## TcW4 (R-3m, No. 166)
ML-r2SCAN meta-GGA results
predicted band gap: 0.00 eV